Surrogate-model predictions

[ML-HSE06] 4H-SiC, defect pair of a fluorine-on-silicon substitution and a vanadium-on-silicon substitution: Eb (neutral defects, isolated defects minus complex) = 1.15 eV